Surrogate-model predictions

ML-estimated hybrid DFT (HSE06) run on ferroelectric orthorhombic HfO2, molybdenum-lanthanum pair (MoHf–LaHf) finished: E_bind (La_{Hf} (q = -1) + Mo_{Hf} (q = -3) → (La_{Hf}–Mo_{Hf}) (q = -4), positive = bound) = -0.06 eV